Machine-learning estimates, not calculations

- beta-SiC, Mn on C's site next to Pt on C's site: ML-HSE06 hybrid DFT pair binding energy ((Mn_{C}-Pt_{C})[1-] formed from Mn_{C}[0] + Pt_{C}[1-], energy cost of separating the pair) 1.08 eV
- α-quartz O₂Si in #154, As–Zn complex (As_{Si}–Zn_{Si}): surrogate HSE06 hybrid DFT pair binding energy (neutral pair from neutral constituents, energy cost of separating the pair) 4.25 eV
- wurtzite GaN in P63mc, Ti on Ga's site next to Zn on Ga's site: ML-predicted HSE06 hybrid DFT pair binding energy (neutral pair from neutral constituents, energy cost of separating the pair) 3.14 eV
- α-Al₂O₃, Zn–O complex (Zn_{Al}–Oᵢ): ML-predicted HSE06 hybrid DFT pair binding energy ((Zn_{Al}-Oᵢ)[3-] formed from Zn_{Al}[1-] + Oᵢ[2-], energy cost of separating the pair) -0.52 eV
- β-Ga2O3 in C2/m, interstitial C next to interstitial Fe: ML-predicted HSE06 hybrid DFT pair binding energy (neutral pair from neutral constituents, energy cost of separating the pair) 0.63 eV
- OZn, Al–O complex (Al_{Zn}–Oᵢ): estimated HSE06 hybrid DFT pair binding energy ((Al_{Zn}-Oᵢ)[1+] formed from Al_{Zn}[1+] + Oᵢ[0], energy cost of separating the pair) 0.15 eV
- monoclinic HfO₂ in #14, B–Sc complex (B_{Hf}–Sc_{Hf}): surrogate HSE06 hybrid DFT pair binding energy ((B_{Hf}-Sc_{Hf})[2-] formed from B_{Hf}[1-] + Sc_{Hf}[1-], energy cost of separating the pair) 0.01 eV
- beta-N₄Si₃, Cd–Mn complex (Cd_{Si}–Mnᵢ): surrogate HSE06 hybrid DFT pair binding energy ((Cd_{Si}-Mnᵢ)[1+] formed from Cd_{Si}[1-] + Mnᵢ[2+], energy cost of separating the pair) 2.68 eV